A: Ga1.69Fe0.31O3 has an ML-estimated direct gap of 3.77 eV.